Neural-network predictions for materials that may not exist (not calculations):

When triclinic C10H12N2O7 (space group P1) is calculated with ML-r2SCAN+rVV10, the mean electron mass is 8 m_e.
When monoclinic HfCe2Ca3N6 (space group C2/m) is calculated with ML-r²SCAN, the mean electron mass is 6 m_e.
We ran ML-r2SCAN+U on monoclinic CrTlF4 (space group C2/c) and found that its mean electron mass is 1.9 m_e.
When monoclinic FeMg2Ca2CsSe6 (space group C2/c) is calculated with ML-r2SCAN+rVV10, the mean electron mass is 13 m_e.
We ran ML-r2SCAN+rVV10 on orthorhombic ordered KI0.75Cl0.25 (space group Cmmm) and found that its mean electron mass is 0.4 m_e.
We ran ML-r²SCAN on trigonal Ag4ScHf2La3S12 (space group P-31m) and found that its mean electron mass is 1.3 m_e.
We ran ML-HSE06 with spin-orbit coupling where it matters, over all directions on Bi3InO6 (space group Cmc21) and found that its mean electron mass is 0.9 m_e.
We ran ML-r2SCAN+U on monoclinic CoCaBaF7 (space group P2/c) and found that its mean electron mass is 48 m_e.
When Rb6H4O (space group Cmcm) is calculated with ML-r2SCAN+rVV10, the mean electron mass is 0.8 m_e.
We ran ML-r²SCAN on orthorhombic HfScAgSe4 (space group Imma) and found that its mean electron mass is 0.4 m_e.
When orthorhombic Al3GaSb3As (space group Pmn2_1) is calculated with ML-r2SCAN+rVV10, the mean electron mass is 0.27 m_e.
When trigonal MnLiCs2H6 (space group P-3m1) is calculated with ML-r²SCAN, the mean electron mass is 2.5 m_e.